According to ML-r²SCAN with HSE06 band edges, a V3Ge contact to β-Ga2O3(100) (remark: this method failed a lab check) has a Schottky barrier to the valence band of 3.97 eV.
At the ML-r²SCAN with HSE06 band edges level, a HfNi2Si2 contact to GaN(000-1) (remark: this method failed a lab check) shows a Schottky barrier to the valence band of 2.75 eV.
At the ML-r²SCAN with HSE06 band edges level, RuSb on GaAs(001) (remark: this method failed a lab check) shows a Schottky barrier to the valence band of 0.48 eV.
At the ML-r²SCAN with HSE06 band edges level, a TiNi2Ga contact to ZnO(0001) (remark: this method failed a lab check) shows a Schottky barrier to the valence band of 3.31 eV.
According to ML-r²SCAN with HSE06 band edges, a Ni3Sn4 contact to Si(111) (remark: this method failed a lab check) has a Schottky barrier to the valence band of 0.49 eV.
According to ML-r²SCAN with HSE06 band edges, an YNi3 contact to SiGe(110) (remark: this method failed a lab check) has a Schottky barrier to the valence band of 0.45 eV.
According to ML-r²SCAN with HSE06 band edges, a LaZn4 contact to AlN(0001) (remark: this method failed a lab check) has a Schottky barrier to the valence band of 3.33 eV.
According to ML-r²SCAN with HSE06 band edges, Ti3SiC2 on Si(111) (remark: this method failed a lab check) has a Schottky barrier to the valence band of 0.75 eV.
At the ML-r²SCAN with HSE06 band edges level, a MoP contact to InGaAs2(110) (remark: this method failed a lab check) shows a Schottky barrier to the valence band of 0.63 eV.
According to ML-r²SCAN with HSE06 band edges, LaSn3 on β-Ga2O3(001) (remark: this method failed a lab check) has a Schottky barrier to the valence band of 4.05 eV.
According to ML-r²SCAN with HSE06 band edges, IrSn on BAs(001) (remark: this method failed a lab check) has a Schottky barrier to the valence band of 0.34 eV.
At the ML-r²SCAN with HSE06 band edges level, a CaAg contact to c-BN(110) (remark: this method failed a lab check) shows a Schottky barrier to the valence band of 3.90 eV.